According to ML-RPBE, the (001) surface of La2Si (Pnma) has a Cl adsorption energy (RPBE) of -2.87 eV. According to ML-r2SCAN with HSE06 band edges, a chlorine substitutional on oxygen (ClO) in lutetium niobium oxide (LuNbO4) (No. 88) (at the allowed chemical potentials that minimize its formation energy) (remark: further charges may be stable) has a defect formation energy at mid-gap of 1.37 eV. According to ML-r2SCAN+rVV10, Pb4GeS5 (No. 79) has a ΔH_f of -0.56 eV per atom. According to ML-r2SCAN, Y3ONSe2 (No. 12) (T = 300 K) has an isotope-pure lattice thermal conductivity (LTC) of 5.1 W m⁻¹ K⁻¹.